Learned estimates of DFT results for known or invented materials (not simulated directly)

compound & theory & E_c − E_F at the interface [eV] \\
\hline
In(101)/YAlO3(001) & ML-r2SCAN+rVV10 with HSE06 band edges & 3.2 \\